Estimated by a model fitted to DFT

{"compound": "rhombohedral LaAlO3", "system": "Cu_Al-Fe_i pair", "method": "ML-HSE06", "remark": "shallow levels aren't counted", "transition level above valence band (+3/+2) [eV]": 0.64}
{"compound": "zinc-blende ZnSe", "system": "1NN complex of Zr occupying one Zn site with substitutional Ti on the Zn site", "method": "ML-HSE06", "remark": "shallow levels aren't counted", "+2/+1 level, VBM-referenced [eV]": 1.86}
{"compound": "monoclinic HfO2", "space_group": "P21/c", "system": "N_i defect with an interstitial Li atom as its nearest neighbour", "method": "ML-predicted HSE06", "remark": "shallow levels aren't counted", "+2/0 level relative to the VBM [eV]": 2.24}
{"compound": "quartz (SiO2)", "space_group": "P3221", "system": "As in place of one O atom next to a C_Si substitution", "method": "ML-HSE06", "remark": "shallow levels aren't counted", "+1/0 level, VBM-referenced [eV]": 3.37}
{"compound": "quartz-type GeO2", "system": "extra, interstitial O atom beside the Ge vacancy", "method": "ML-HSE06", "remark": "shallow levels aren't counted", "thermodynamic +1/0 level above the valence band [eV]": 1.69}
{"compound": "diamond cubic Si", "space_group": "Fd-3m", "system": "complex of interstitial Mn and interstitial Ni", "method": "ML-predicted HSE06", "remark": "shallow levels aren't counted", "energy of the +1/0 transition above the valence band top [eV]": 0.94}
{"compound": "diamond (C)", "system": "nearest-neighbor pair of substitutional Ru on the C sublattice and O replacing a C atom", "method": "ML-estimated HSE06", "remark": "shallow levels aren't counted", "0/-1 thermodynamic level (from VBM) [eV]": 3.71}
{"compound": "baddeleyite (ZrO2)", "system": "N in place of one O atom paired with P substituting for Zr", "method": "ML-estimated HSE06", "remark": "shallow levels aren't counted", "transition level above valence band (+5/+4) [eV]": 1.04}
{"compound": "cubic Y2O3", "space_group": "Ia-3", "system": "Ca on Y's site next to interstitial vanadium (V, which isn't a vacancy)", "method": "ML-DFT-HSE06", "remark": "shallow levels aren't counted", "(2−/−) thermodynamic transition level above the valence band edge [eV]": 5.59}
{"compound": "beta-Ga2O3", "space_group": "C2/m", "system": "complex of Be in place of one Ga atom and I substituting for O", "method": "ML-predicted HSE06", "remark": "shallow levels aren't counted", "+3/+2 level, VBM-referenced [eV]": 0.74}
{"compound": "wurtzite BeO", "system": "substitutional Hf on the Be site as a nearest neighbour of one N atom in an interstitial position", "method": "ML-predicted HSE06", "remark": "shallow levels aren't counted", "(+3/+2) level measured from the valence band maximum [eV]": 0.79}
{"compound": "zircon-type HfSiO4", "system": "Ga at a site normally held by O with the In-on-Si substitution as its nearest neighbour", "method": "ML-predicted HSE06", "remark": "shallow levels aren't counted", "(+4/+2) level measured from the valence band maximum [eV]": 2.14}
{"compound": "4H-SiC", "system": "Ni interstitial with substitutional C on the Si site as its nearest neighbour", "method": "ML-predicted HSE06", "remark": "shallow levels aren't counted", "ε(0/-1) above the valence band maximum [eV]": 2.75}
{"compound": "wurtzite GaN", "system": "first-neighbour pair formed by Hf at a site normally held by Ga and P substituting for Ga", "method": "ML-HSE06", "remark": "shallow levels aren't counted", "thermodynamic charge transition level (+3/+1) from the valence band [eV]": 2.33}
{"compound": "BN", "space_group": "F-43m", "system": "1NN complex of the Ga-on-N substitution with a single Si atom replacing B", "method": "ML-estimated HSE06", "remark": "shallow levels aren't counted", "0/-1 level, VBM-referenced [eV]": 3.48}
{"compound": "orthorhombic Si2N2O", "system": "vacancy of O next to interstitial Cr", "method": "ML-predicted HSE06", "remark": "shallow levels aren't counted", "ε(+1/0) referenced to the valence band edge [eV]": 3.12}
{"compound": "wurtzite AlN", "system": "Be on Al's site next to Lu on Al's site", "method": "estimated HSE06", "remark": "shallow levels aren't counted", "transition level above valence band (+1/0) [eV]": 0.21}
{"compound": "α-Al2O3", "system": "V_Al vacancy paired with a Mn_i interstitial", "method": "ML-predicted HSE06", "remark": "shallow levels aren't counted", "location of ε(+2/+1) above the valence band edge [eV]": 1.27}
{"compound": "zinc-blende CdTe", "space_group": "F-43m", "system": "Li on Cd's site next to a vacancy of Te", "method": "estimated HSE06", "remark": "shallow levels aren't counted", "+1/-1 ionization level above the VBM [eV]": 1.37}
{"compound": "bixbyite In2O3", "space_group": "Ia-3", "system": "Br on O's site next to Mo on In's site", "method": "estimated HSE06", "remark": "shallow levels aren't counted", "ε(+4/+3) − E_V [eV]": 1.24}
{"compound": "zinc-blende AlAs", "system": "single Mn interstitial with one Na atom in place of a host Al atom as its nearest neighbour", "method": "ML-predicted HSE06", "remark": "shallow levels aren't counted", "+1/0 level, VBM-referenced [eV]": 0.37}
{"compound": "beta-Si3N4", "space_group": "P63/m", "system": "complex of substitutional Sr on the Si site and one O atom in an interstitial position at nearest-neighbour separation", "method": "ML-HSE06", "remark": "shallow levels aren't counted", "transition level above valence band (+1/0) [eV]": 0.7}
{"compound": "CaF2", "space_group": "Fm-3m", "system": "C on F's site next to Sc on Ca's site", "method": "ML-estimated HSE06", "remark": "shallow levels aren't counted", "E(+2/+1) − E_VBM [eV]": 4.05}
{"compound": "zinc-blende ZnS", "system": "Mg_Zn substitution next to a Mn_Zn substitution", "method": "surrogate HSE06", "remark": "shallow levels aren't counted", "transition level above valence band (0/-1) [eV]": 2.7}